Learned estimates of DFT results for possibly hypothetical materials (not calculations):

[ML-r2SCAN+rVV10] (N2H6)(C2O2N8) (P-1) (remark: without LO-TO splitting): maximum zone-center phonon frequency (no LO-TO splitting) = 3401 1/cm
[ML-r2SCAN, quasi-harmonic to first order] strontium iridium carbide (SrIr2C16) (Cm): r2SCAN-calculated average linear thermal expansivity at room temperature = 4 10⁻⁶/K
[ML-r²SCAN] a-Ta0.55Si0.33Y0.12O2.215 (remark: a learned potential made the glass): formation energy per atom = -3.0 eV/atom
[ML-HSE06 + spin-orbit coupling] interface of InGaAs (In fraction 0.8125) with HgMgSe (Hg fraction 0.375), strained to InAs (110) (remark: this method failed a lab check): valence band offset of In0.8125Ga0.1875As with respect to Hg0.375Mg0.625Se = 1.0 eV
[ML-r²SCAN] a-SiO2/a-HfO2 (oxide layer: 75% Tb + 25% Po) (remark: a learned potential made the glass; this method failed a lab check; the HfO2 is largely crystalline): threshold voltage shift = -0.70 V
[ML-r²SCAN] Ba2Zn4Ni13Sn intermetallic (Pmma), (221)-oriented surface: work function = 3.5 eV
[ML-r²SCAN] ZnCd3Cu8Ge4S16 (P1): effective hole mass = 1.1 m_e
[ML-rev-vdW-DF2] Cs4AsS2 (C2/m): estimated energy gap = 0.2 eV
[ML-HSE06 on a learned potential's paths] Sr3Y2O5S (P4/mmm), strontium diffusing interstitially, ion charge: 2, path: the easiest: activation barrier for hopping = 0.5 eV
[ML-r²SCAN] Y2CoPd intermetallic (P4/mmm): rigidity modulus = 42 GPa
[ML-r²SCAN] strontium tin tantalum oxide (Sr7SnTa32O88) (P312): estimated energy gap = 2.9 eV
[ML-r²SCAN] Mo2MnO3(PdO4) (Cm): effective hole mass = 4 m_e
[ML-r2SCAN+rVV10] ruthenium platinum antimonide (RuPtSb6) (F-43m): plasma frequency = 1.2 eV
[ML-r2SCAN+rVV10] Cu3VS4 (110)/AlGaN2 (010) [wurtzite (10-10)] stack (remark: this method failed a lab check): work of separation = 1.1 J m⁻²
[ML-r²SCAN] Fe2PtCu intermetallic (Pmmn): plasma frequency = 5.6 eV
[ML-r²SCAN] Hf3CuAg2Au intermetallic (Fmm2), (010)-oriented surface: specific surface energy = 1.7 J m⁻²